# ML estimates for materials that may not exist

Cmc21 Ge2ON2(110) on a P42/mnm TiO2(100) substrate
functional: ML-r²SCAN+rVV10 with HSE06 band edges
valence band lineup (Ge2ON2 measured from TiO2): 0.3 eV